Estimates, from a fitted model

ML-estimated thermal conductivity [W/(m K)]
KCdSb (P4/nmm, tetragonal) | 1.57
Cd2Ge (Fm-3m, cubic) | 17.6
HoSb5Te14 | 1.85
Cs2MgSeO4Cl2 | 0.95
Na3SiAs7 (P21/m) | 1.08
Fe0.2Ga0.8N (P63mc, hexagonal) | 24.7
Co2O | 18.6
RbZnAg (P4/nmm, tetragonal) | 25.0
RbAgTe | 1.03
Rb2Pb(HO)6 | 1.31
CeFe4Si12 | 7.5
LiAgTe | 0.92
LaRuSb | 5.0
Zn2.1Cd0.9P2 | 2.05
BiLiSe2 | 0.81
KCuPd2F11 | 1.55